formula, symmetry, system, functional, remark, result
ZnBaSe₂, I4̄2d, interstitial phosphorus atom, "an ML model of the study of a defect (r2SCAN, against HSE06's band edges)", further charges may be stable, "defect's formation energy in mid-gap, under the growth that favours it 1.90 eV"
Al₂CTe, I4̄2d, interstitial hydrogen atom, "an ML model of the study of a defect (r2SCAN, against HSE06's band edges)", further charges may be stable, "defect's formation energy in mid-gap, under the growth that favours it 0.81 eV"
HoAsO4, I41/amd, "F on O's site, in the growth that favours it most", ML-r2SCAN with HSE06 band edges, further charges may be stable, formation energy with Fermi level in mid gap 1.25 eV
NbAu₃Te₄, P4̄3m, interstitial hydrogen atom, "an ML model of the study of a defect (r2SCAN+rVV10, against HSE06's band edges)", further charges may be stable, "defect's formation energy in mid-gap, under the growth that favours it 1.48 eV"
AlSiTe3, R-3, "C on Te's site, in the growth that favours it most", ML-r2SCAN+rVV10 with HSE06 band edges, further charges may be stable, formation energy with Fermi level in mid gap 3.79 eV
V₂Mg₃O₈, Cmce, manganese dopant on a vanadium site, "an ML model of the study of a defect (r2SCAN, against HSE06's band edges)", further charges may be stable, "defect's formation energy in mid-gap, under the growth that favours it 1.23 eV"
Hf3Se3N2, P1, V on Hf's site, "an ML model of the study of a defect (r2SCAN, against HSE06's band edges)", further charges may be stable, "defect's formation energy in mid-gap, under the growth that favours it 1.48 eV"
ScAlN2, Pmc21, "interstitial H, in the growth that favours it most", ML-r2SCAN with HSE06 band edges, further charges may be stable, formation energy with Fermi level in mid gap 1.11 eV
Mg2GeO4, Imma, "B on Mg's site, in the growth that favours it most", ML-r2SCAN with HSE06 band edges, further charges may be stable, formation energy with Fermi level in mid gap 0.39 eV
InZnAsTe, I4₁/acd, "arsenic-on-tellurium antisite defect, under the most favorable growth conditions for the defect", ML-r2SCAN with HSE06 band edges, further charges may be stable, formation energy with Fermi level in mid gap 0.11 eV
CsTe₂S₄, P1, "tellurium vacancy, under the most favorable growth conditions for the defect", ML-r2SCAN with HSE06 band edges, further charges may be stable, formation energy with Fermi level in mid gap 0.52 eV
spinel Sc₂MgS₄, -, "fluorine dopant on a sulfur site, under the most favorable growth conditions for the defect", ML-r2SCAN with HSE06 band edges, further charges may be stable, formation energy with Fermi level in mid gap 0.23 eV